Surrogate-model predictions

Mo2N (101)/La (001) interface / estimated r2SCAN+rVV10 (remark: this method has passed no lab check, and failed one on pairs that react) / ideal work of separation (W_sep): 3.41 J/m^2
LaPb3 (110)/Ac (111) interface / estimated r2SCAN+rVV10 / separation work: 1.81 J/m^2
Ir (110)/Rb2PtC2 (10-10) interface / estimated r2SCAN+rVV10 (remark: this method failed a lab check: work of separation) / separation work: 0.85 J/m^2
Fm-3m Pd(100) on P6/mmm YCo5(10-10) / estimated r2SCAN+rVV10 / separation work: 3.91 J/m^2
Pt5Se4 (001)/Ta2AlC (0001) interface / estimated r2SCAN+rVV10 / separation work: 3.12 J/m^2
Bi2O2Se (103)/tetragonal PbTiO3 (100) interface / estimated r2SCAN+rVV10 / separation work: 1.19 J/m^2
KCl (110)/CuPd (110) interface / estimated r2SCAN+rVV10 (remark: this method failed a lab check: a work of adhesion's change between two substrates) / ideal work of separation (W_sep): 0.63 J/m^2
Pa-3 PdAs2(100) on Pm-3m PrCd(100) / estimated r2SCAN+rVV10 / separation work: 2.77 J/m^2
PtS (101)/SrGeO3 (10-1) interface / estimated r2SCAN+rVV10 / separation work: 0.71 J/m^2
Pt (111)/InTe (111) interface / estimated r2SCAN+rVV10 / separation work: 2.53 J/m^2
Fm-3m DyH2(110) on F-43m InAs(110) / estimated r2SCAN+rVV10 (remark: this method failed a lab check: work of separation) / separation work: 1.15 J/m^2
Fd-3m SrPd2(110) on Pm-3m TiTc(110) / estimated r2SCAN+rVV10 / separation work: 3.15 J/m^2
Cr3C2 (001)/CaMg2Sb2 (0001) interface / estimated r2SCAN+rVV10 (remark: this method failed a lab check: work of separation) / separation work: 1.81 J/m^2
Pm-3m YPt3(100) on P-3m1 PdTe2(0001) / estimated r2SCAN+rVV10 / separation work: 2.22 J/m^2
MgSiAs2 (001)/NbRuSb (100) interface / estimated r2SCAN+rVV10 / separation work: 2.3 J/m^2
Ge2As2Te5 (0001)/cubic CdS (111)A interface / estimated r2SCAN+rVV10 / separation work: 0.33 J/m^2
Yb (100)/ZrSi2 (001) interface / estimated r2SCAN+rVV10 / separation work: 2.2 J/m^2
TiAl (001)/NbIr (110) interface / estimated r2SCAN+rVV10 / separation work: 5.81 J/m^2
BaSnO3 (100)/Ba2CaWO6 (001) interface / estimated r2SCAN+rVV10 / separation work: 3.09 J/m^2
TaSi2 (10-11)/Nb5Ge3 (110) interface / estimated r2SCAN+rVV10 / separation work: 3.77 J/m^2
P63/mmc Hf(0001) on Fddd RuAl2(001) / estimated r2SCAN+rVV10 (remark: this method failed a lab check: work of separation) / separation work: 3.92 J/m^2
cubic ZrO2 (111)/Cu2ZnSiS4 (010) interface / estimated r2SCAN+rVV10 / separation work: 0.73 J/m^2
hexagonal C (0001)/Nb5B6 (010) interface / estimated r2SCAN+rVV10 / separation work: 1.6 J/m^2
Xe (111)/DyCl3 (021) interface / estimated r2SCAN+rVV10 / separation work: 0.04 J/m^2
BaMoO3 (100)/InI (111) interface / estimated r2SCAN+rVV10 (remark: this method failed a lab check: work of separation) / separation work: 0.77 J/m^2
B-terminated TiB2 (0001)/Be (0001) interface / estimated r2SCAN+rVV10 (remark: this method has passed no lab check, and failed one on pairs that react) / ideal work of separation (W_sep): 3.98 J/m^2
ZrSi (010)/La2TiO5 (001) interface / estimated r2SCAN+rVV10 (remark: this method failed a lab check: work of separation) / separation work: 1.7 J/m^2
MoB2 (10-11)/Cr (110) interface / estimated r2SCAN+rVV10 / separation work: 4.91 J/m^2
ZrIr3 (111)/Cu3Sn (100) interface / estimated r2SCAN+rVV10 / separation work: 3.85 J/m^2
Pd5B2 (100)/Ta2Ni (110) interface / estimated r2SCAN+rVV10 / separation work: 4.52 J/m^2
TaAs2 (20-1)/Au (100) interface / estimated r2SCAN+rVV10 / separation work: 1.9 J/m^2
Cu (111)/SrCaSn (001) interface / estimated r2SCAN+rVV10 (remark: this method failed a lab check: work of separation) / separation work: 1.74 J/m^2